Estimates, from a fitted model

# ML-estimated atomic volume [Å³]; ML-estimated Debye temperature Θ_D [K]; ML-estimated formation enthalpy [eV/atom]
C$_{2}$Mn(OF)$_{2}$ | 12.73 327 -1.66
tetragonal H$_{6}$AgSi$_{4}$N$_{3}$ (I$\bar{4}$2d, no. 122) | 13.06 335 -0.21
CCl$_{2}$Se$_{2}$S$_{2}$O$_{3}$F$_{3}$ | 19.11 166 -0.94
orthorhombic Rb$_{2}$CuC$_{2}$O$_{6}$ (Fdd2, no. 43) | 15.44 259 -1.66
Na2Zr0.1Ir0.9O3 | 11.63 354 -1.57
Bi$_{2}$P$_{3}$S$_{9}$ | 23.7 208 -0.31
Ag$_{2}$MgGeO$_{4}$ | 13.60 241 -1.56
YAgHgTe3 | 29.6 150 -0.74